Values estimated by a neural network for real and hypothetical materials (not simulated directly):

Y3Hf3Rh9Si2 in P-62m, neutral Si vacancy, Si-rich by ML-r²SCAN => E_form 2.96 eV